Please note that all values here are machine-learned estimates of the indicated method's results, not actual calculations or measurements. Some random noise has been added.

Checked the ML-HSE binding energy (positive if they attract) (between neutral defects) for a defect pair of a substitutional bromine impurity at the nitrogen site and interstitial nitrogen (Br_N–N_i) in beta-silicon nitride and got 6.48 eV.
ML-r²SCAN puts the work of separation (relaxed, with the impurity staying on whichever surface gives the lower energy) for Zn(0001) deposited over F impurities at 8.5e14 cm⁻² on β-gallia-structured Ga2O3(100) (remark: not checked against measurements) at 0.55 J/m^2.
With ML-r²SCAN, the dopant segregation energy for one Pd atom in an interstitial position at the boundary between Si(110) and a film of Rh2Sb (relaxed from COD 7222905) (remark: an idealized interface) is -1.5 eV.
For the interfacial segregation energy (energy at the preferred interface site, taking the semiconductor interior as zero) of the H_i defect at the junction of Ru and Ge(110) (remark: an idealized interface), ML-r²SCAN yields -1.1 eV.
ML-HSE | a single Zr adatom in the first coordination shell of one Hf atom adsorbed on the sheet in single-layer WS2 | neutral-pair binding energy | 1.29 eV
For a system consisting of the interface between CuPd(110) and WO3(010) containing a sheet density of 7.2e14 N atoms per cm² (remark: not checked against measurements), the ML-r²SCAN relaxed adhesion energy (work per area to split the interface, minimized over which surface keeps the impurity) is 0.2 J/m^2.
Modelling the Ir(111)/B-terminated VB2(0001) interface after the addition of an amount of F equivalent to 1/4 ML (remark: not checked against measurements) with ML-r²SCAN, one finds that the relaxed film-substrate work of separation is 0.93 J/m^2.
Q: What is the ML-r²SCAN+rVV10 relaxed work of adhesion for the Cu(111)/Sr-terminated SrZrO3(101) junction incorporating 0.17 ML of Cr (remark: this method failed a lab check: a work of adhesion's change between two substrates)? A: about 0.9 J/m^2.
ML-HSE Eb (> 0 is attractive) for neutral pair from neutral constituents for the Se–Cu complex (Se_O–Cu_Sn) in rutile SnO₂: 1.8 eV.
When the Ni_i–Al_i pair in zinc-blende SiGe (compositionally ordered alloy) is treated with ML-HSE, the E_bind (neutral defects, positive = bound) is about 0.97 eV.
ML-r²SCAN predicts the dopant segregation energy (best interface site relative to the semiconductor interior, negative if the interface is preferred) for the F_i defect at the interface that Si(111) forms with LaNi3 (remark: an idealized interface) to be about -2.4 eV.
With exchange and correlation described by ML-r²SCAN+rVV10, the work of separation for the W(110)/polar orthorhombic hafnia-structured HfO2(110) interface with O at an areal density of 6.8 nm^-2 (remark: this method failed a lab check: a work of adhesion's change between two substrates) is about 1.67 J/m^2.
ML-r²SCAN+rVV10 relaxed interfacial work of separation for Ir(001)/Na2O(111) with an amount of F equivalent to 1/2 ML between film and substrate (remark: this method failed a lab check: a work of adhesion's change between two substrates): about 1.4 J/m^2.
The ML-r²SCAN value of the relaxed work of separation for the Mg(0001)/B-terminated MgB2(0001) boundary decorated with a sheet density of 1.8e14 H atoms per cm² (remark: not checked against measurements) is 3.57 J/m^2.
When a substitutional S atom at the buried interface of LaCu2 (relaxed from COD 1524225)-covered Si(111) (remark: an idealized interface) is treated with ML-r²SCAN, the best-site segregation energy is -2.1 eV.
Note that the ML-r²SCAN+rVV10 work of adhesion (energy per area to part the interface into relaxed surfaces, leaving the impurity where the energy is lower) for the Ta(110)/Ti-terminated Ti5Si3(0001) boundary decorated with C impurities at 1.1e15 cm⁻² (remark: this method has passed no lab check, and failed one on pairs that react) is 4.21 J/m^2.
Evaluating the energy of segregation (dopant at the optimal interface site minus dopant in the semiconductor) for substitutional Sb on the Si site at the Cd (hcp)/Si(111) interface (remark: an idealized interface) with ML-r²SCAN gives -1.0 eV.
For Co(0001) on Sr-terminated SrHfO3(101) with 0.14 ML of F between them (remark: this method failed a lab check: a work of adhesion's change between two substrates), the relaxed adhesion energy (work per area to split the interface, minimized over which surface keeps the impurity) at the ML-r²SCAN+rVV10 level of theory is about 1.55 J/m^2.
